Surrogate-model predictions

Imm2 Cu$_2$SnTe$_3$ (010) on top of Cmcm ZrSi$_2$ (001)
functional: surrogate r2SCAN+rVV10
work of separation: 1.1 J/m²